## non-crystalline Si16S84 (at.%)
ML-r²SCAN+D3 results
remark: a learned potential made the glass
formation energy per atom: -0.26 eV/atom

## amorphous As77Mg23 oxide
ML-r2SCAN results
remark: a learned potential made the glass
formation energy per atom: -2.07 eV/atom

## amorphous Si41Ta40Ti19 oxide
ML-r2SCAN results
remark: a learned potential made the glass
formation energy per atom: -2.92 eV/atom

## non-crystalline Si0.79Sc0.21O1.573N0.215
ML-r2SCAN results
remark: a learned potential made the glass
formation energy per atom: -2.79 eV/atom

## amorphous Ge30Sb27Te33Se10
ML-r²SCAN+D3 results
remark: a learned potential made the glass
formation energy per atom: 0.03 eV/atom

## amorphous As15Ge40S45
ML-r²SCAN+D3 results
remark: a learned potential made the glass
formation energy per atom: -0.13 eV/atom

## non-crystalline (TiO2)0.503(SiO2)0.472(Ta2O5)0.026
ML-r2SCAN results
remark: a learned potential made the glass
formation energy per atom: -2.94 eV/atom

## non-crystalline Ga18Ge21S61 (at.%)
ML-r²SCAN+D3 results
remark: a learned potential made the glass
formation energy per atom: -0.46 eV/atom

## non-crystalline Ge22Si19As4Se55 (at.%)
ML-r²SCAN+D3 results
remark: a learned potential made the glass
formation energy per atom: -0.22 eV/atom

## non-crystalline Si0.98Al0.02O1.548N0.295
ML-r2SCAN results
remark: a learned potential made the glass
formation energy per atom: -2.55 eV/atom

## non-crystalline Ga6Se65S29 (at.%)
ML-r²SCAN+D3 results
remark: a learned potential made the glass
formation energy per atom: 0.00 eV/atom

## amorphous Al63Si30Co7 oxide
ML-r2SCAN results
remark: a learned potential made the glass
formation energy per atom: -2.99 eV/atom

## amorphous As29Si10S61
ML-r²SCAN+D3 results
remark: a learned potential made the glass
formation energy per atom: -0.24 eV/atom

## a-Ga78Sb22 (at.%)
ML-r²SCAN+D3 results
remark: a learned potential made the glass
formation energy per atom: -0.32 eV/atom

## glassy Si–Mg–O–N (33 at.% Si, 4.9 at.% Mg, 44 at.% O and 18 at.% N)
ML-r2SCAN results
remark: a learned potential made the glass
formation energy per atom: -2.29 eV/atom

## amorphous Si60Hf32Y8 oxide
ML-r2SCAN results
remark: a learned potential made the glass
formation energy per atom: -3.08 eV/atom

## amorphous Si67Ti28Al5 oxynitride with 30% N
ML-r2SCAN results
remark: a learned potential made the glass
formation energy per atom: -2.32 eV/atom

## amorphous As61Al26Sc13 oxynitride with 18% N
ML-r2SCAN results
remark: a learned potential made the glass
formation energy per atom: -2.13 eV/atom

## glassy Si–Al–Sr–O (18.7 at.% Si, 10.3 at.% Al, 9.1 at.% Sr and 61.9 at.% O)
ML-r2SCAN results
remark: a learned potential made the glass
formation energy per atom: -3.11 eV/atom

## non-crystalline Ga59Ge20Sb21 (at.%)
ML-r²SCAN+D3 results
remark: a learned potential made the glass
formation energy per atom: -0.24 eV/atom

## non-crystalline (SiO2)0.773(Al2O3)0.227
ML-r2SCAN results
remark: a learned potential made the glass
formation energy per atom: -2.96 eV/atom

## amorphous Si80Al14Nb6 oxynitride with 30% N
ML-r2SCAN results
remark: a learned potential made the glass
formation energy per atom: -2.28 eV/atom

## non-crystalline Si0.69Al0.24La0.07O1.581N0.176
ML-r2SCAN results
remark: a learned potential made the glass
formation energy per atom: -2.80 eV/atom

## non-crystalline Te33Se67 (at.%)
ML-r²SCAN+D3 results
remark: a learned potential made the glass
formation energy per atom: 0.08 eV/atom